{"compound": "TiHf3N5", "space_group": "P-1", "method": "ML-DFT-r2SCAN", "shear modulus [GPa]": 145}
{"compound": "Os(10-10) contact to monolayer SnSe", "method": "ML-r2SCAN+rVV10 with HSE06 band edges", "remark": "this method failed a lab check", "electron barrier [eV]": 0.55}
{"compound": "AlAs/ZnS0.25Se0.5625Te0.1875 on Si0.75Ge0.25(001)", "method": "ML-HSE06 + spin-orbit coupling", "remark": "this method failed a lab check", "electron barrier from the first layer into the second [eV]": 0.04}
{"compound": "Mn3SiSe5", "space_group": "C2/m", "method": "ML-r2SCAN+rVV10", "formation energy [eV per atom]": -0.71}
{"compound": "AuLaTeS", "space_group": "Pbcm", "method": "ML-r2SCAN+rVV10", "bulk modulus [GPa]": 64}
{"compound": "amorphous Si79La17Sr4 oxide", "method": "an ML model of a learned potential", "density [g/cm³]": 3.00}
{"compound": "Ti3Rh5/β-Ga2O3(100) contact", "method": "ML-DFT-r2SCAN", "interface energy [J/m²]": -0.42}
{"compound": "TiSi2(021) (Cmcm) on Nb3Te4(10-10), lattice match 2", "method": "ML-r2SCAN+rVV10", "remark": "this method failed a lab check", "work of separation [J/m²]": 1.40}
{"compound": "HfCa6O8", "space_group": "Fm-3m", "method": "ML-DFT-r2SCAN", "remark": "without LO-TO splitting", "highest zone-center phonon frequency [cm⁻¹]": 590}
{"compound": "P(010) on Ta3AlC2(0001)", "method": "ML-r2SCAN+rVV10", "remark": "this method failed a lab check", "work of separation [J/m²]": 2.92}
{"compound": "BaBeSiO4", "space_group": "P21/c", "system": "(100) surface", "method": "ML-DFT-r2SCAN", "ionization potential [eV]": 4.95}
{"compound": "(TiO2)0.87(Al2O3)0.107(Y2O3)0.023 glass", "method": "ML-r2SCAN+rVV10", "remark": "a learned potential made the glass", "density [g/cm³]": 3.88}
{"compound": "(011)-oriented Sb2Cl4 surface", "space_group": "P-1", "method": "ML-r2SCAN+rVV10", "surface energy [J/m²]": 0.12}
{"compound": "(100)-oriented AgBiCaSe3 surface", "space_group": "P2_1/m", "system": "from the bulk band edges", "method": "ML-DFT-HSE06", "ionization potential [eV]": 5.11}
{"compound": "(100)-oriented Ag3As surface", "space_group": "Pmmn", "method": "ML-DFT-r2SCAN", "surface energy [J/m²]": 0.61}
{"compound": "Pt43Sn7NiFe4In7", "space_group": "R3m", "method": "ML-DFT-r2SCAN", "resistivity at 300 K [μΩ cm]": 48}
{"compound": "amorphous Y69Ir31 at 2.589 g/cm³", "method": "ML-r2SCAN+rVV10", "remark": "a learned potential made the glass", "Young's modulus [GPa]": 67}
{"compound": "BiTa8Nb7O40", "space_group": "Cm", "system": "Ti on Ta's site, in the growth that favours it most", "method": "ML-r2SCAN with HSE06 band edges", "remark": "further charges may be stable", "formation energy with Fermi level in mid gap [eV]": 0.77}
{"compound": "(Nb2O5)0.86(Ta2O5)0.14 glass", "method": "ML-r2SCAN+rVV10", "remark": "a learned potential made the glass", "formation energy [eV/atom]": -2.87}
{"compound": "In0.125Ga0.875As0.1875Sb0.8125/InSb0.125As0.875 interface, coherently strained to (001)-oriented In0.5625Ga0.4375As", "method": "ML-HSE06 + spin-orbit coupling", "remark": "this method failed a lab check", "electron barrier from the first layer into the second [eV]": -0.76}
{"compound": "WIn2O5", "space_group": "P2_1/c", "method": "ML-DFT-HSE06", "electronic permittivity": 5.62}
{"compound": "Bi4Te3(10-14) on AlSb(111)B", "method": "ML-r2SCAN+rVV10", "remark": "this method failed a lab check", "work of separation [J/m²]": 0.79}
{"compound": "NbCu3O4", "space_group": "C2/c", "method": "ML-DFT-HSE06", "predicted band gap [eV]": 2.27}
{"compound": "Pu3SrRb4O12", "space_group": "Im-3m", "system": "plutonium vacancy (V_Pu) diffusion, ion charge: 2, path: the easiest", "method": "ML-r2SCAN on a learned potential's paths", "migration barrier [eV]": 2.77}